Machine-learning estimates for possibly hypothetical materials (not simulated directly).

Task: estimate the ML-DFT (r2SCAN) result for TaZn5 (space group Cm).
Answer: room-temperature resistivity 18.9 μΩ-cm

Q: What does ML-DFT (r2SCAN) give for LaPd2In4 (space group Pnma)?
A: The plasma frequency ω_p is 3.62 eV.

Q: What does ML-r2SCAN+rVV10 with HSE06 band edges give for Ba(Rb) in Rb3Y3HfS8 (space group R-3m) (remark: further charges may be stable)?
A: The (0/−1) defect level above the top of the valence band is 3.07 eV.

Q: What does ML-DFT (r2SCAN) give for zinc pyrovanadate (Zn2V2O7) (space group P21/c)?
A: The bulk modulus K is 103 GPa.

Task: estimate the ML-r2SCAN+rVV10 result for P-4m2 HgCdTe2(001) [zincblende (100)] grown on P63/mmc BN(0001) (remark: this method failed a lab check).
Answer: work of interfacial separation 0.26 J/m2

Task: estimate the ML-DFT (r2SCAN) result for Va(Ba)× in Ba3Y2Cr2As2O5 (space group I4/mmm) (Ba-rich regime).
Answer: ΔE_f 4.77 eV

Task: estimate the ML-r2SCAN+rVV10 result for P4/mmm K2PtCl4(001) grown on P-4m2 Ga2AsP(100) [zincblende (110)] (remark: this method failed a lab check).
Answer: work of interfacial separation 0.14 J/m2

Task: estimate the ML-DFT (r2SCAN) result for AgPuO4 (space group C2/m) (remark: without LO-TO splitting).
Answer: highest Γ-point phonon frequency 751 cm-1